Output of a DFT surrogate:

ML-hybrid DFT (HSE06) run on CaGa2O4 [#160] finished: predicted band-gap energy = 4.00 eV
ML-DFT (r2SCAN) run on Sc2V5In3O20 [#13], (111) surface finished: surface energy σ = 0.73 J m⁻²
ML-r²SCAN+rVV10 run on non-crystalline tantalum silicon zirconium oxide (Si/(Ta+Si+Zr) = 0.34, Zr/(Ta+Si+Zr) = 0.21) (remark: a learned potential made the glass) finished: density (d) = 5.36 g/cc
ML-r²SCAN+rVV10 with HSE06 band edges run on Sc(0001) in contact with BaF2(111) finished: Schottky barrier to the conduction band = 1.54 eV
ML-DFT (r2SCAN) run on AgRhTiS4 [#74], calculated at 300 K finished: phonon thermal conductivity of the isotopically pure crystal = 3.23 W/mK
ML-DFT (r2SCAN) run on amorphous As80Al20 oxynitride with 32% N (remark: a learned potential made the glass) finished: formation energy E_f = -1.55 eV/atom
ML-HSE06 + spin-orbit coupling run on Zn0.125Mg0.875S0.3125Se0.6875/ZnS0.125Se0.8125Te0.0625 heterojunction, coherently strained to (110)-oriented GaAs (remark: this method failed a lab check) finished: electron barrier from the first layer into the second layer = -0.38 eV
ML-r²SCAN+rVV10 run on ScGa3Ni10GeAs4 [R-3m] (remark: without LO-TO splitting) finished: top zone-centre optical mode = 312 cm⁻¹
ML-DFT (r2SCAN) run on K4WO5 [#79], paired K-on-W and W-on-K antisites, charge: 0 finished: formation energy of a close antisite pair = 4.13 eV
ML-hybrid DFT (HSE06) run on Cd7Ir10Pb14O47 [#62] finished: predicted band-gap energy = 0.23 eV
ML-r²SCAN+U, with HSE06's ε∞ run on Mn3SeO6 [#148] finished: low-frequency dielectric constant = 12.9
ML-DFT (r2SCAN) run on Ni [#229], (100) surface finished: surface energy σ = 2.55 J m⁻²